the interface between Mo3Pb and ZrO2, with 7 interfacial O atoms per nm² was studied in ML-DFT (r2SCAN) (remark: a learned potential made the glass), where its unrelaxed interfacial separation energy per unit area equals 2.20 J/m2. the interface between largely disordered ReTi and Al2O3, with 4.5 interfacial O atoms per nm² was studied in ML-DFT (r2SCAN) (remark: a learned potential made the glass), where its unrelaxed interfacial separation energy per unit area equals 3.17 J/m2. the interface between crystalline W3HfN4 and Al2O3, with 4.5 interfacial O atoms per nm² was studied in ML-DFT (r2SCAN) (remark: a learned potential made the glass), where its unrelaxed interfacial separation energy per unit area equals 3.80 J/m2. Within ML-DFT (r2SCAN), the interface between LuW and Al2O3, with 2 interfacial O atoms per nm² (remark: a learned potential made the glass) is found to have an unrelaxed interfacial separation energy per unit area of 3.57 J/m2. Within ML-DFT (r2SCAN), the interface between crystalline TaOsN2 and Al2O3, with 7 interfacial O atoms per nm² (remark: a learned potential made the glass) is found to have an unrelaxed interfacial separation energy per unit area of 3.29 J/m2. Within ML-DFT (r2SCAN), the interface between crystalline HfPbN2 and HfO2 (remark: a learned potential made the glass) is found to have an unrelaxed interfacial separation energy per unit area of 1.45 J/m2. the interface between W3Ba and HfO2 was studied in ML-DFT (r2SCAN) (remark: a learned potential made the glass), where its unrelaxed interfacial separation energy per unit area equals 2.09 J/m2. CuNi on amorphous HfO2 was studied in ML-DFT (r2SCAN) (remark: a learned potential made the glass), where its unrelaxed interfacial separation energy per unit area equals 1.60 J/m2. the interface between crystalline MoZrC2 and HfSiO4 was studied in ML-DFT (r2SCAN) (remark: a learned potential made the glass), where its unrelaxed interfacial separation energy per unit area equals 1.17 J/m2. Within ML-DFT (r2SCAN), the interface between crystalline Mo3WC4 and Al2O3 (remark: a learned potential made the glass) is found to have an unrelaxed interfacial separation energy per unit area of 0.88 J/m2. largely disordered BeW on amorphous Al2O3 was studied in ML-DFT (r2SCAN) (remark: a learned potential made the glass), where its unrelaxed interfacial separation energy per unit area equals 2.85 J/m2. the interface between Ir3Rh and Al2O3 was studied in ML-DFT (r2SCAN) (remark: a learned potential made the glass), where its unrelaxed interfacial separation energy per unit area equals 1.40 J/m2. the interface between CaOs and HfSiO4 was studied in ML-DFT (r2SCAN) (remark: a learned potential made the glass), where its unrelaxed interfacial separation energy per unit area equals 2.14 J/m2. Within ML-DFT (r2SCAN), the interface between Pd3Ti and HfSiO4 (remark: a learned potential made the glass) is found to have an unrelaxed interfacial separation energy per unit area of 1.07 J/m2. the interface between crystalline Mo3Pd and HfSiO4 was studied in ML-DFT (r2SCAN) (remark: a learned potential made the glass), where its unrelaxed interfacial separation energy per unit area equals 1.58 J/m2. the interface between crystalline ReIn and ZrO2 was studied in ML-DFT (r2SCAN) (remark: a learned potential made the glass), where its unrelaxed interfacial separation energy per unit area equals 0.97 J/m2. Within ML-DFT (r2SCAN), the interface between BeZr and Al2O3 (remark: a learned potential made the glass) is found to have an unrelaxed interfacial separation energy per unit area of 3.44 J/m2. LuIn on amorphous Al2O3 was studied in ML-DFT (r2SCAN) (remark: a learned potential made the glass), where its unrelaxed interfacial separation energy per unit area equals 2.55 J/m2. Within ML-DFT (r2SCAN), the interface between crystalline Nb3TiN4 and SiO2 (remark: a learned potential made the glass) is found to have an unrelaxed interfacial separation energy per unit area of 0.73 J/m2. Within ML-DFT (r2SCAN), the interface between Rh3Be and ZrO2 (remark: a learned potential made the glass) is found to have an unrelaxed interfacial separation energy per unit area of 2.24 J/m2. Within ML-DFT (r2SCAN), the interface between crystalline Ba3Au and Al2O3 (remark: a learned potential made the glass) is found to have an unrelaxed interfacial separation energy per unit area of 2.34 J/m2. Within ML-DFT (r2SCAN), the interface between Au3Ta and HfO2 (remark: a learned potential made the glass) is found to have an unrelaxed interfacial separation energy per unit area of 1.01 J/m2. Within ML-DFT (r2SCAN), the interface between Pt3Cu and SiO2 (remark: a learned potential made the glass) is found to have an unrelaxed interfacial separation energy per unit area of 0.54 J/m2. the interface between HfNi and ZrO2, with 7 interfacial O atoms per nm² was studied in ML-DFT (r2SCAN) (remark: a learned potential made the glass), where its unrelaxed interfacial separation energy per unit area equals 4.03 J/m2.